Within ML-GW (G0W0 from r2SCAN), orthorhombic Al2MoO4(TeO3)2 [Pnma, orthorhombic] is found to have a predicted energy gap of 5.4 eV.
hexagonal TlPa7O19 [P-6c2, hexagonal] was studied in ML-HSE06 hybrid DFT, where its predicted energy gap equals 3.0 eV.
monoclinic SmMoO4Cl [C2/m, monoclinic] was studied in ML-DD-r2SCANH with spin-orbit coupling (remark: 4f levels left out), where its predicted energy gap equals 5.4 eV.
Within ML-HSE06 hybrid DFT, Hg3VO2F6 [C2/m] is found to have a predicted energy gap of 2.6 eV.
Within ML-HSE06 hybrid DFT, VGdCuSe2S [Cmcm] is found to have a predicted energy gap of 1.5 eV.
Within ML-G0W0 with spin-orbit coupling, orthorhombic Ca3BiSb [Pmmn, orthorhombic] is found to have a predicted energy gap of 1.2 eV.
rhombohedral KRbZr6C3O6 [R3m, rhombohedral] was studied in ML-HSE06 hybrid DFT, where its predicted energy gap equals 0.0 eV.
Rb2US4 [I4/mmm] was studied in ML-HSE06 hybrid DFT, where its predicted energy gap equals 1.3 eV.
Within ML-HSE06 hybrid DFT, triclinic Na2BaIrF8 [P-1, triclinic] is found to have a predicted energy gap of 2.2 eV.
Within ML-G0W0 with spin-orbit coupling, monoclinic In5Ga2P3S6 [P2_1/c, monoclinic] is found to have a predicted energy gap of 2.2 eV.
orthorhombic Ag2CdGeSeTe3 [Pmn2_1, orthorhombic] was studied in ML-HSE06+D3, where its predicted energy gap equals 0.8 eV.
Within ML-HSE06 hybrid DFT, orthorhombic NaCaVO4 [Pna2_1, orthorhombic] is found to have a predicted energy gap of 5.4 eV.